# Surrogate-model predictions for real and hypothetical materials (not first-principles results)

ML-HSE06 + spin-orbit coupling predicts that the MgS0.875Te0.125/In0.3125Al0.6875P interface, pseudomorphic on GaAs(001) (remark: this method failed a lab check) has a CBO (In0.3125Al0.6875P − MgS0.875Te0.125) of -0.39 eV.

ML-HSE06 + spin-orbit coupling predicts that the Hg0.5Mg0.5S/AlAs interface, pseudomorphic on Ge(110) (remark: this method failed a lab check) has a CBO (AlAs − Hg0.5Mg0.5S) of 0.91 eV.